Values estimated by a neural network for possibly hypothetical materials (not first-principles results).

AcCoGa in P1, no. 1 by ML-DFT (r2SCAN) -> Poisson's ratio 0.301